Sr2Tb4Ga6Si3 in P-6, hexagonal
functional: ML-r2SCAN
Debye characteristic temperature: 321 K

Li4SrP2 in R-3m, rhombohedral, carbon substituting for phosphorus
functional: ML-HSE06
remark: further charges may be stable
(-1/0) charge transition level below the CBM: 0.75 eV

Y6Rh2Al in Immm, orthorhombic
functional: ML-r2SCAN
reflectivity at 450 nm: 52.1 %

Pd3Pt4Al2 in C2/m, monoclinic
functional: ML-r2SCAN
Debye characteristic temperature: 284 K

Ho9TiIn2 in P4/mmm
functional: ML-r2SCAN
C13: 39 GPa

Nb12Zn3Ge in Pmmm
functional: ML-r2SCAN
resistivity × MFP along the best axis: 11.2 ×10⁻¹⁶ Ω m²

Li10Gd3Sc2Tl5F40 in Pca21
functional: ML-r²SCAN shifted to the HSE06 gap
ideal solar cell efficiency η (thickness L = 0.5 μm, direct absorption): 0.0 %

ZrTi2Pt9 in P4/mmm, tetragonal
functional: ML-r2SCAN
visible transmittance T_vis at a film thickness of 10 nm: 9.4 %

Li3Bi2ScSe6 in C2/m, monoclinic
functional: ML-r²SCAN shifted to the HSE06 gap + spin-orbit coupling
birefringence Δn at long wavelengths: 0.31

Y8Mg12Cu3Pd in P2/m, monoclinic
functional: ML-r2SCAN
sound velocity vT (shear mode): 2.49 km/s

LaPrLuBiO6 in P3, trigonal
functional: ML-r2SCAN
phonon contribution to the Helmholtz free energy (T = 200 K): 31.1 meV per atom

Be15V6Cu7O37 in P-4m2, tetragonal, nickel substituting for copper
functional: ML-r²SCAN, against HSE06's band edges
trap depth of the deepest defect level, relative to the nearest band edge: 1.14 eV

lutetium pyrogermanate (Lu2Ge2O7) in Pnma, orthorhombic
functional: ML-r2SCAN
C66: 65.7 GPa

Na2TmCd11GaAu in Immm, orthorhombic
functional: ML-r2SCAN
sound velocity vT (shear mode): 1.56 km/s

Zn2Y2O5 in R3m, rhombohedral, at 300 K
functional: ML-r2SCAN
frequency below which phonons contribute 50% of κL: 61.6 cm^-1

TiMnPd14 in Pmm2, orthorhombic
functional: ML-r2SCAN
DOS at the Fermi level: 0.93 per eV per atom